Surrogate-model predictions for possibly hypothetical materials (not simulated directly).

crystal  method  interfacial energy [J m-2]
NiAs2 on Si(001), with segregated Al  ML-r²SCAN  0.71
PdGe on CdTe(001)  ML-r²SCAN  0.77
Zr2Rh on Si(110), with segregated Ge  ML-r²SCAN  -0.35
LaGa2/CdSe (0001) Schottky junction  ML-r²SCAN  -1.00
CuS2 on SiGe(110)  ML-r²SCAN  -0.18
Ca2N/GaAs (100) Schottky junction  ML-r²SCAN  -0.65
YC2 on InGaAs2(001)  ML-r²SCAN  -0.34
V2Ga5/AlN (000-1) Schottky junction  ML-r²SCAN  1.98